Values estimated by a neural network for materials that may not exist (not first-principles results).

## K₃Ga(IO₃)₆ (space group P-1)
ML-r2SCAN results
estimated gap slope with log volume: 0.97 eV